compound & symmetry & case & theory & result \\
\hline
KTm2FeCu2Te6 & P-1, No. 2 & T/K = 300 & ML-r2SCAN+rVV10 & monoisotopic lattice thermal conductivity 0.89 W/m·K \\
ScCu6Sn6 & P6/mmm & Sc and Sn on each other's sites, charge: 0 & ML-r2SCAN meta-GGA & total energy change on exchanging the positions of two nearby atoms 0.96 eV \\